These calculated values have been blurred a little, so none is exact

θ-aluminium oxide, K<sub>i</sub> diffusion, charge state +1 by approximate HSE06 -> migration energy along [0 1 0] 0.82 eV
zincblende zinc(II) sulfide, migration of the In<sub>Zn</sub>–Vac<sub>Zn</sub> pair, charge state -1 by approximate HSE06 -> E<sub>mig</sub> for 3D diffusion 1.47 eV